formula; symmetry; functional; result
LiScGaAgTe4; I-42d; ML-r2SCAN+rVV10 and r2SCAN; highest piezoelectric harvester figure of merit 0.14 GPa
C9H11CuNO3; P-1; ML-r2SCAN+rVV10; Debye velocity 2.29 km s⁻¹
MnF3; Pnma; ML-r²SCAN; density 3.67 g/cm³
Ti5MnNb6Si4O; I-4; ML-r²SCAN; interband imaginary permittivity ε″ at 0.5 eV 78
Cr7SnGe2 (chromium tin germanide); I4/mmm; ML-r²SCAN; elastic constant C66 76.2 GPa
La5ScP6; C2/m; ML-r²SCAN; spectral width of the hyperbolic regime 0.000 eV
ScHfNi2Sb2 (scandium hafnium nickel antimonide); I-42d; ML-r²SCAN; density 8.69 g/cm³
ThSc2Al12Fe2Rh2; P63/mmc; ML-r²SCAN; imaginary permittivity ε″ at 633 nm 24.6